In4Ni2Mn (No. 71) by ML-r²SCAN → predicted electronic band gap 0.00 eV
KS2O3 (Cc), N on O's site by ML-HSE06 (remark: further charges may be stable) → (0/+1) charge transition level above the VBM 1.36 eV